Q: What does ML-r2SCAN+U give for CoCr(PO$_4$)$_2$ in P2$_1$/m, No. 11?
A: The second-order elastic constant C$_{11}$ is 154 GPa.